Surrogate-model predictions

monoclinic HfO2, nearest-neighbor pair of substitutional N on the O sublattice and a N_O substitution / ML-predicted HSE06 / pair binding energy for a Fermi level at the conduction band's bottom: -0.29 eV